Machine-learning estimates, not calculations

formula	theory	remark	ideal work of separation (W_sep) [J/m^2]
MoB2(10-11) [R-3m] with a Cu(100) [Fm-3m] overlayer	ML-r2SCAN+rVV10	-	4.01
Pm-3n W(110) on R-3m SrZrN2(10-14)	ML-r2SCAN+rVV10	this method failed a lab check: work of separation	2.62